Compound  Functional  Remark  ΔE_f [eV atom⁻¹]
amorphous La60Si34Mg6 oxide  ML-r2SCAN  a learned potential made the glass  -3.44
amorphous Si34Sb8Ge10Se37Ga11  ML-r2SCAN+D3  a learned potential made the glass  -0.20
amorphous Sn54Se46  ML-r2SCAN+D3  a learned potential made the glass  -0.24
glassy Ge44Te56  ML-r2SCAN+D3  a learned potential made the glass  0.04
amorphous Al43Mg38Sn19 oxide  ML-r2SCAN  a learned potential made the glass  -2.74
amorphous Si0.86Sc0.14OxNy (N/(N+O) = 0.39)  ML-r2SCAN  a learned potential made the glass  -2.19
amorphous As66Te34  ML-r2SCAN+D3  a learned potential made the glass  0.12
glassy 74GeO2-26TiO2 (mol%)  ML-r2SCAN  a learned potential made the glass  -2.33
amorphous Sb14S66Ga20  ML-r2SCAN+D3  a learned potential made the glass  -0.34
glassy 71.8SiO2-16.7Y2O3-11.5Al2O3 (mol%)  ML-r2SCAN  a learned potential made the glass  -3.18
glassy Ge23Ga16Se61  ML-r2SCAN+D3  a learned potential made the glass  -0.35
glassy Si0.71Sc0.29O1.615N0.16  ML-r2SCAN  a learned potential made the glass  -2.92
amorphous S oxynitride with 17% N  ML-r2SCAN  a learned potential made the glass  -1.71
glassy Ge37S5Se58  ML-r2SCAN+D3  a learned potential made the glass  -0.18
glassy Si8Ge27As6Te59  ML-r2SCAN+D3  a learned potential made the glass  0.06
glassy 37.8Al2O3-30.3Y2O3-25.2SiO2-6.7TiO2 (mol%)  ML-r2SCAN  a learned potential made the glass  -3.36
glassy As32Ge22Si16Te24Se6  ML-r2SCAN+D3  a learned potential made the glass  0.05
amorphous Si80Mg16Y4 oxynitride with 39% N  ML-r2SCAN  a learned potential made the glass  -2.14
glassy Sb27Ge22Si12Se39  ML-r2SCAN+D3  a learned potential made the glass  -0.09
amorphous As58Co42 oxynitride with 8% N  ML-r2SCAN  a learned potential made the glass  -1.87
glassy 43.9Ta2O5-56.1SiO2 (mol%)  ML-r2SCAN  a learned potential made the glass  -2.92
glassy 78.3SiO2-15.9SrO-5.8Ta2O5 (mol%)  ML-r2SCAN  a learned potential made the glass  -2.99
glassy 71.8SiO2-21.2Y2O3-7.1Ta2O5 (mol%)  ML-r2SCAN  a learned potential made the glass  -3.20
glassy Ge36As16Ga10S19Te19  ML-r2SCAN+D3  a learned potential made the glass  -0.09